Machine-learning estimates for real and hypothetical materials (not simulated directly).

I4₁/amd ZrSiO₄(100) deposited on Pm3̄m Mg₃NF₃(100) / ML-r2SCAN+rVV10 with HSE06 band edges / valence offset (film less substrate): -2.0 eV
Pm3̄m PbTiO₃(100) deposited on P4/mmm TlAlF₄(001) / ML-r2SCAN+rVV10 with HSE06 band edges / valence offset (film less substrate): 1.2 eV
P2₁/m ZrSe₃(001) deposited on Pnma GeS(100) / ML-r2SCAN+rVV10 with HSE06 band edges / valence offset (film less substrate): -0.5 eV
I41/a BaMoO4(001) on I4/mmm Cs2HgO2(110) / ML-r2SCAN+rVV10 with HSE06 band edges / valence offset (film less substrate): -1.8 eV
P63mc AlN(10-10) on Fm-3m Cs2GeF6(111) / ML-r2SCAN+rVV10 with HSE06 band edges / valence offset (film less substrate): 5.0 eV
F4̄3m YNiBi(100) deposited on I4̄2d CuAlTe₂(110) / ML-r2SCAN+rVV10 with HSE06 band edges / valence offset (film less substrate): 1.0 eV
F-43m ZnS(110) on Fm-3m ZrO2(110), fit 2 / ML-r2SCAN+rVV10 with HSE06 band edges / valence offset (film less substrate): 1.8 eV
P1̄ HfZrO₄(101) [baddeleyite (-101)] deposited on Amm2 BaTiO₃(010) / ML-r2SCAN+rVV10 with HSE06 band edges / valence offset (film less substrate): 0.0 eV
Fm3̄m Rb₂S(110) deposited on F4̄3m CuCl(110) / ML-r2SCAN+rVV10 with HSE06 band edges / valence offset (film less substrate): -0.5 eV
P6₃/mmc YSF(0001) deposited on P3̄m1 TiS₂(0001) / ML-r2SCAN+rVV10 with HSE06 band edges / valence offset (film less substrate): -0.4 eV
P3̄m1 CaMg₂N₂(101̄1) deposited on P4₂/mnm SnO₂(101) / ML-r2SCAN+rVV10 with HSE06 band edges / valence offset (film less substrate): 2.4 eV
Pnma Sb₂Se₃(101) deposited on Fddd Sc₂S₃(001) / ML-r2SCAN+rVV10 with HSE06 band edges / valence offset (film less substrate): 0.1 eV